## I4/mmm Rb2HgO2(001) on Pnma Cs2S(100)
ML-r2SCAN+rVV10 with HSE06 band edges results
valence band offset Ev(Rb2HgO2) − Ev(Cs2S): -1.04 eV

## orthorhombic ZrSi (010)/cubic GaN (100) stack
ML-r2SCAN+rVV10 with HSE06 band edges results
remark: this method failed a lab check
electron injection barrier: 0.83 eV

## largely disordered Ni3Zr/a-ZrO2 interface, with 4.5 O/nm² at the interface
ML-r2SCAN results
remark: a learned potential made the glass; this method failed a lab check
WF_eff: 3.92 eV

## CaMg2ZnCu8Pd2 (space group R-3m)
ML-r2SCAN results
ħω_p: 5.29 eV

## largely disordered Pb3Ti/a-HfSiO4 interface
ML-r2SCAN results
remark: a learned potential made the glass; this method failed a lab check
WF_eff: 4.13 eV

## rhombohedral Sb2Te3 (0001)/rhombohedral KLuS2 (10-11) stack
ML-r2SCAN+rVV10 results
remark: this method failed a lab check
W_sep: 0.23 J m⁻²

## Zr-doped Ta at 750 K
ML-r2SCAN results
GB segregation free energy: -0.52 eV

## amorphous titanium aluminum silicon oxynitride (Al/(Ti+Al+Si) = 0.23, Si/(Ti+Al+Si) = 0.2, N/(N+O) = 0.28)
ML-r2SCAN+rVV10 results
remark: a learned potential made the glass
elastic modulus: 146 GPa

## Se in Ni at 700 K
ML-r2SCAN results
GB segregation free energy: -0.89 eV

## 64.9TeO2·17TiO2·6.4Nb2O5·11.7SiO2 glass
ML-r2SCAN with HSE06's shift results
remark: a learned potential made the glass; this method failed a lab check
predicted Tauc bandgap Eg: 3.64 eV

## NaPd2S3 (space group P-3m1)
ML-HSE06 results
formation energy: -0.65 eV atom⁻¹

## Y2IrPd3In2 (space group P6_3/mmc)
ML-r2SCAN results
formation energy: -0.80 eV atom⁻¹